# Approximate values from a learned model for materials that may not exist

* Li5TcO6 (space group C2/m), Cl on O's site: ML-r2SCAN with HSE06 band edges (remark: further charges may be stable) transition level above valence band (0/-1) 2.79 eV